Machine-learning estimates, not calculations

When Pmmn RuB2(001) on Ibam SiS2(010) is calculated with ML-predicted r2SCAN+rVV10 (remark: this method failed a lab check: work of separation), the W_sep is 0.95 J m-2.
We ran ML-predicted r2SCAN+rVV10 on Rb₂TeCl₆(100)/Sr₄As₂O(001) and found that its W_sep is 0.28 J m-2.